# Estimates from a network trained on simulations for possibly hypothetical materials

When monoclinic AsCuNTe (11-1) in P2_1/c is calculated with ML-r2SCAN+rVV10, the E_vac − E_VBM is 4.74 eV.
We ran ML-r2SCAN+rVV10 on monoclinic Ge3O3Rb (13-2) in C2/m and found that its E_vac − E_VBM is 3.76 eV.
When tetragonal ordered SrGe0.5Sn0.5P2 (102) in I-42m is calculated with ML-r2SCAN+rVV10, the E_vac − E_VBM is 4.10 eV.
When tetragonal CaCu2O2 (100) in I4_1/amd is calculated with ML-r2SCAN+rVV10, the E_vac − E_VBM is 4.00 eV.
We ran ML-r²SCAN on the (001) surface of RbBiMo2O8 in C2/c and found that its E_vac − E_VBM is 6.84 eV.
We ran ML-r²SCAN on monoclinic sodium trifluoroberyllate (111) in C2/c and found that its E_vac − E_VBM is 8.65 eV.
When rhombohedral As5GaY4 (11-20) in R3m is calculated with ML-r²SCAN, the E_vac − E_VBM is 4.27 eV.
We ran ML-r²SCAN on trigonal gadolinium oxysulfide (01-11) in P-3m1 and found that its E_vac − E_VBM is 5.35 eV.